Learned estimates of DFT results (not first-principles results)

Compound	Method	Remark	Schottky barrier Φn [eV]
Ti₂Ga/N-terminated diamond (001)	ML-r2SCAN with HSE06 band edges	this method failed a lab check	3.44
RhTe2 on c-BN(110)	ML-r2SCAN with HSE06 band edges	this method failed a lab check	2.95
YSe/ZnO (0001̄)	ML-r2SCAN with HSE06 band edges	this method failed a lab check	0.22
NbPd3 on AlSb(001)	ML-r2SCAN with HSE06 band edges	this method failed a lab check	1.01
GdSi₂/α-Ga₂O₃ (0001)	ML-r2SCAN with HSE06 band edges	this method failed a lab check; 4f levels left out	0.22
PtPb₄/diamond (110)	ML-r2SCAN with HSE06 band edges	this method failed a lab check	4.03
V₃Rh/InP (001)	ML-r2SCAN with HSE06 band edges	this method failed a lab check	0.41
Pt₃In/GaN (101̄0)	ML-r2SCAN with HSE06 band edges	this method failed a lab check	1.51